Estimates, from a fitted model

Columns: ML-estimated volume per atom V₀ [Å³ per atom]; ML-estimated elastic modulus E [GPa]; ML-estimated bulk modulus [GPa]; ML-estimated energy of formation [eV/at.]
HfMn2Al 15.41 190 119 -0.36
tetragonal Sb0.3Ca0.7Au4Cd2 (#139) 19.55 69 97 -0.34
Cs2As2In 38.1 21.3 17.3 -0.57
CsVCuO4 16.83 52 39.0 -2.0
Fe4H6Se3N8O8 12.92 33.3 24.5 -0.46
PH4PdNO4 10.18 38.5 28.1 -1.2
Cs2LiPO4 17.49 39.8 36.5 -2.6
CaCoF4 12.86 90 80 -3.2
Nb2GaS 16.51 194 155 -0.75
Pnma Pb3WS6 24.8 34.8 31.3 -0.51
orthorhombic VPSe (#71) 15.93 180 111 -0.72
Li2PS4 20.7 29.9 23.1 -0.9
LiDySe2 23.3 66 43.6 -1.9
HfAu3 17.57 150 168 -0.53
Sr3Zn2P2H4CO14 11.16 84 67 -2.3
tetragonal GeH6C2S (#92) 12.54 10.6 6.9 -0.11